crystal  functional  remark  static dielectric constant
amorphous As26Ge23Y51  ML-r²SCAN  a learned potential made the glass  19
La0.85Hf0.15Ox glass  ML-r²SCAN  a learned potential made the glass  26
Te0.66Nb0.22Ge0.09Bi0.03O2.1 glass  ML-r²SCAN  a learned potential made the glass  23
silicon oxynitride glass (SiO1.714N0.19)  ML-r²SCAN  a learned potential made the glass  4.2
amorphous In84W10Zr6 oxide  ML-r²SCAN  a learned potential made the glass  18
Ga0.79Nb0.12Zn0.09Ox glass  ML-r²SCAN  a learned potential made the glass  13
Sn0.42Mg0.36Ti0.22O1.64 glass  ML-r²SCAN  a learned potential made the glass  16
Zn0.33In0.27Ga0.25Sn0.15O1.41 glass  ML-r²SCAN  a learned potential made the glass  14
Te0.74Ti0.26 glass  ML-r²SCAN  a learned potential made the glass  28
amorphous Hf38Ga26Se20W16 oxide  ML-r²SCAN  a learned potential made the glass  12
amorphous B46Al33Mg17Nb4 oxynitride with 25% N  ML-r²SCAN  a learned potential made the glass  7.4
amorphous In39Sn31Al17Zn13 oxide  ML-r²SCAN  a learned potential made the glass  14
amorphous Hf46Ti25Zr17Ge12 oxide  ML-r²SCAN  a learned potential made the glass  20
non-crystalline Si0.79B0.14Al0.07OxNy (N/(N+O) = 0.6)  ML-r²SCAN  a learned potential made the glass  6.6
Pb0.68Ga0.18Mg0.14O1.09 glass  ML-r²SCAN  a learned potential made the glass  18
amorphous Si54Mg33La13 oxide  ML-r²SCAN  a learned potential made the glass  9
Si0.74Ta0.26O2.13 glass  ML-r²SCAN  a learned potential made the glass  6.0
barium boron lanthanum aluminum oxynitride glass (Ba0.49B0.32La0.15Al0.04O0.641N0.41)  ML-r²SCAN  a learned potential made the glass  16
La0.57Si0.34Ca0.09O1.62 glass  ML-r²SCAN  a learned potential made the glass  17
Ta0.77Zr0.23Ox glass  ML-r²SCAN  a learned potential made the glass  20
Te0.78Hf0.15Sb0.07 glass  ML-r²SCAN  a learned potential made the glass  32
Ge0.4Te0.39Se0.21 glass  ML-r²SCAN  a learned potential made the glass  21
amorphous Ti77Hf17B6 oxide  ML-r²SCAN  a learned potential made the glass  27
Zn0.64Si0.28Ga0.08O1.32 glass  ML-r²SCAN  a learned potential made the glass  10